Surrogate-model predictions for known or invented materials (not first-principles results).

At the ML-DFT (r2SCAN) level, the (1 0 0) surface of ordered Ba0.1Sr0.6Ca0.3 (P-1) shows a work function of 2.57 eV.